Learned estimates of DFT results for possibly hypothetical materials

[ML-r²SCAN+rVV10 with HSE06 band edges] HfRu(110)/AgGaTe2(110) stack (remark: this method failed a lab check): electron barrier = 0.16 eV
[ML-r²SCAN+rVV10 with HSE06 band edges] Fm-3m Ir(100) on P-4m2 InGaSb2(100) [zincblende (110)] (remark: this method failed a lab check): electron barrier = -0.16 eV
[ML-r²SCAN+rVV10 with HSE06 band edges] Fm-3m ThP(100) on Pnma Zr3N4(100) (remark: this method failed a lab check): electron barrier = 0.12 eV
[ML-r²SCAN+rVV10 with HSE06 band edges] Fm-3m Pd(100) on P63/m Si3N4(10-10) (remark: this method failed a lab check): electron barrier = 4.18 eV
[ML-r²SCAN+rVV10 with HSE06 band edges] TaNi3(010)/SrBi2O4(100) stack (remark: this method failed a lab check): electron barrier = 0.48 eV
[ML-r²SCAN+rVV10 with HSE06 band edges] PtGe(011)/rhombohedral GeTe(11-20) stack (remark: this method failed a lab check): electron barrier = 0.66 eV
[ML-r²SCAN+rVV10 with HSE06 band edges] P63/mmc Ti2AlC(0001) on F-43m AlSb(110), fit 2 (remark: this method failed a lab check): electron barrier = 0.80 eV
[ML-r²SCAN+rVV10 with HSE06 band edges] Al(111)/Pb2ZrTiO6(110) [perovskite (100)] stack (remark: this method failed a lab check): electron barrier = 0.48 eV
[ML-r²SCAN+rVV10 with HSE06 band edges] Ta(100)/Sb2Te3(0001) stack (remark: this method failed a lab check): electron barrier = -0.02 eV
[ML-r²SCAN+rVV10 with HSE06 band edges] VH2(111)/cubic CdSe(110) stack, lattice match 2 (remark: this method failed a lab check): electron barrier = -0.18 eV
[ML-r²SCAN+rVV10 with HSE06 band edges] YPt3(111)/As2Te3(100) stack (remark: this method failed a lab check): electron barrier = 0.23 eV
[ML-r²SCAN+rVV10 with HSE06 band edges] VN(100)/NaI(100) stack (remark: this method failed a lab check): electron barrier = 1.87 eV
[ML-r²SCAN+rVV10 with HSE06 band edges] cubic TaN(100)/rhombohedral GeTe(11-20) stack (remark: this method failed a lab check): electron barrier = 0.49 eV
[ML-r²SCAN+rVV10 with HSE06 band edges] YPd3(111)/HfO2(011) [Pbca] stack, lattice match 4 (remark: this method failed a lab check): electron barrier = 2.03 eV
[ML-r²SCAN+rVV10 with HSE06 band edges] Ag(111)/InGa3N4(010) [wurtzite (11-20)] stack (remark: this method failed a lab check): electron barrier = 0.54 eV
[ML-r²SCAN+rVV10 with HSE06 band edges] cubic La(110)/rhombohedral InSe(0001) stack (remark: this method failed a lab check): electron barrier = 0.72 eV